Properties predicted by machine learning for materials that may not exist:

Calculations on a film of NaF (100) on SrTiO3 (100) with ML-r2SCAN+rVV10 with HSE06 band edges yield a valence band offset E_v(film) − E_v(substrate) of -2.66 eV. Calculations on the (10-10) facet of Sn5TeSe2S2 (P3c1) (from the bulk band edges) with ML-r2SCAN+rVV10 yield an ionization potential (IP) of 4.35 eV. With ML-r2SCAN+rVV10, from the Fermi surface, we obtain for Sr3Sn2N2 (P21/m) a ⟨ω_p⟩ of 2.54 eV. With ML-r2SCAN meta-GGA, we obtain for Sc2WGa (P4/mmm) a predicted band gap of 0.00 eV.